Estimates for ideal, clean interfaces

Ti$_2$GaC(0001) [P6$_3$/mmc] grown on vanadium pentoxide (001) [P2$_1$/m]; surrogate r²SCAN+rVV10 (remark: this method failed a lab check: work of separation); work of separation 5.12 J/m²
silicon ditelluride (0001) [P$\bar{3}$m1] grown on Hf$_3$AlN(001) [Cmcm]; surrogate r²SCAN+rVV10; work of separation 2.3 J/m²
Pm-3m PrMg(100) on Pnma Co2Si(100); surrogate r²SCAN+rVV10; work of separation 3.87 J/m²
ScNi$_2$(100) [Fd$\bar{3}$m] grown on technetium(10$\bar{1}$1) [P6$_3$/mmc]; surrogate r²SCAN+rVV10; work of separation 4.49 J/m²
niobium diselenide (0001) [P6$_3$/mmc] grown on manganese antimonide (10$\bar{1}$0) [P6$_3$/mmc]; surrogate r²SCAN+rVV10; work of separation 0.55 J/m²
strontium tungstate (001) [I4$_1$/a] grown on gallium nitride (11$\bar{2}$0) [P6$_3$mc]; surrogate r²SCAN+rVV10; work of separation 1.6 J/m²
yttrium monosilicide (010) [Cmcm] grown on PbTi$_3$O$_7$(001) [P2$_1$/m]; surrogate r²SCAN+rVV10 (remark: this method failed a lab check: work of separation); work of separation 2.13 J/m²
molybdenum digermanide (001) [Pnma] grown on rubidium hexachloroplatinate (111) [Fm$\bar{3}$m]; surrogate r²SCAN+rVV10 (remark: this method failed a lab check: work of separation); work of separation 0.95 J/m²
titanium trialuminide (001) [I4/mmm] grown on lithium oxide (111) [Fm$\bar{3}$m]; surrogate r²SCAN+rVV10 (remark: this method failed a lab check: work of separation); work of separation 0.81 J/m²
molybdenum(110) [Im$\bar{3}$m] grown on molybdenum digermanide (100) [Pnma]; surrogate r²SCAN+rVV10; work of separation 3.95 J/m²
Fm-3m SrO(100) on Fm-3m MgSe(100); surrogate r²SCAN+rVV10; work of separation 0.47 J/m²
Pm-3m SrHg(110) on Pbcm CaNb2O4(100); surrogate r²SCAN+rVV10 (remark: this method failed a lab check: work of separation); work of separation 1.05 J/m²
hafnium nitride (100) [Fm$\bar{3}$m] grown on boron nitride (0001) [P6$_3$/mmc]; surrogate r²SCAN+rVV10 (remark: this method failed a lab check: work of separation); work of separation 0.46 J/m²
tantalum phosphide (101) [I4$_1$md] grown on neodymium oxide (0001) [P$\bar{3}$m1]; surrogate r²SCAN+rVV10 (remark: this method failed a lab check: work of separation); work of separation 1.61 J/m²
NdCd(100) [Pm$\bar{3}$m] grown on Si$_3$Ge(110) [P$\bar{4}$m2] [diamond structure (100)]; surrogate r²SCAN+rVV10 (remark: this method failed a lab check: work of separation); work of separation 3.31 J/m²
tantalum arsenide (103) [I4$_1$md] grown on silver(111) [Fm$\bar{3}$m]; surrogate r²SCAN+rVV10; work of separation 1.53 J/m²